Within ML-r2SCAN, glassy Hf₁₈.₈Zr₁₀.₉Al₇.₉O₄₅N₁₇.₅ (remark: a learned potential made the glass) is found to have a static k value of 21.5.

Within ML-r2SCAN, amorphous Ga47Si25W17In11 oxide (remark: a learned potential made the glass) is found to have a static k value of 8.4.

glassy GeAsSbSe (atomic ratio Ge:As:Sb:Se = 18:13:20:49) was studied in ML-r2SCAN (remark: a learned potential made the glass), where its static k value equals 17.2.

Within ML-r2SCAN, amorphous Bi15As22Se63 (remark: a learned potential made the glass) is found to have a static k value of 16.4.

Within ML-r2SCAN, glassy Hf₁₈.₂Y₁₂.₇Al₅.₅O₆₃.₆ (remark: a learned potential made the glass) is found to have a static k value of 17.9.

glassy Al₂₄.₇K₁₁.₇Si₆.₉O₅₆.₇ was studied in ML-r2SCAN (remark: a learned potential made the glass), where its static k value equals 6.83.

amorphous Sb79Si15La6 oxide was studied in ML-r2SCAN (remark: a learned potential made the glass), where its static k value equals 13.9.

Within ML-r2SCAN, glassy K₃₈.₁Y₉.₄In₅Ga₂.₈O₄₄.₈ (remark: a learned potential made the glass) is found to have a static k value of 11.3.

Within ML-r2SCAN, glassy GeAsTeSe (atomic ratio Ge:As:Te:Se = 11:65:8:16) (remark: a learned potential made the glass) is found to have a static k value of 15.3.

Within ML-r2SCAN, glassy Mg₃₁Ti₁₀.₉Zr₁.₇O₅₆.₃ (remark: a learned potential made the glass) is found to have a static k value of 14.9.

glassy Si₃₆.₇La₂.₈O₂₆.₆N₃₃.₉ was studied in ML-r2SCAN (remark: a learned potential made the glass), where its static k value equals 8.0.

Within ML-r2SCAN, glassy Ti₂₈.₇Si₄.₇O₆₆.₇ (remark: a learned potential made the glass) is found to have a static k value of 23.8.

Within ML-r2SCAN, glassy Bi₁₄.₄Ta₁₃.₁Zr₆O₆₆.₄ (remark: a learned potential made the glass) is found to have a static k value of 24.7.

glassy Ta₂₄Mg₈O₆₈ was studied in ML-r2SCAN (remark: a learned potential made the glass), where its static k value equals 17.0.

Within ML-r2SCAN, amorphous Si96Mg4 oxynitride with 25% N (remark: a learned potential made the glass) is found to have a static k value of 5.11.

Within ML-r2SCAN, glassy Si₃₁.₁La₅.₅O₄₉.₅N₁₄ (remark: a learned potential made the glass) is found to have a static k value of 7.7.